Surrogate-model predictions

orthorhombic Pd3B(001) on top of hexagonal Mo2GaC(0001)
functional: estimated r²SCAN+rVV10
work of separation: 4.19 J/m²

F-43m GaAs(110) on Fm-3m AgCl(110)
functional: estimated r²SCAN+rVV10
work of separation: 1.03 J/m²